P63/mmc Ti3Al(10-10) on C2/m MgMoO4(110)
functional: ML-r2SCAN+rVV10 with HSE06 band edges
remark: this method failed a lab check
p-type Schottky barrier: 4.3 eV

Im-3m K(110) on Pnma SrV2O6(001)
functional: ML-r2SCAN+rVV10 with HSE06 band edges
remark: this method failed a lab check
p-type Schottky barrier: 3.6 eV

Pnma PtSi(100) contact to P2<sub>1</sub>/m HfSe<sub>3</sub>(001)
functional: ML-r2SCAN+rVV10 with HSE06 band edges
remark: this method failed a lab check
p-type Schottky barrier: 0.6 eV

Pnma ZrPtGe(001) on Fm-3m GeTe(110)
functional: ML-r2SCAN+rVV10 with HSE06 band edges
remark: this method failed a lab check
p-type Schottky barrier: -0.1 eV

Fm-3m Au(110) on R-3m KErS2(0001)
functional: ML-r2SCAN+rVV10 with HSE06 band edges
remark: this method failed a lab check; 4f levels left out
p-type Schottky barrier: 0.2 eV

I4/mcm Hf<sub>2</sub>Ge(101) contact to Pmc2<sub>1</sub> InGaN<sub>2</sub>(100) [wurtzite (11-20)]
functional: ML-r2SCAN+rVV10 with HSE06 band edges
remark: this method failed a lab check
p-type Schottky barrier: 1.8 eV

Fm-3m TiN(100) contact to F-43m BeS(110)
functional: ML-r2SCAN+rVV10 with HSE06 band edges
remark: this method failed a lab check
p-type Schottky barrier: 3.3 eV

Pnma PdSi(101) contact to Pca2<sub>1</sub> Bi<sub>2</sub>MoO<sub>6</sub>(100)
functional: ML-r2SCAN+rVV10 with HSE06 band edges
remark: this method failed a lab check
p-type Schottky barrier: 2.8 eV